Estimates, from a fitted model

Slide 4: perovskite SmGaO3 at a glance
ML-estimated bulk modulus B: 244 GPa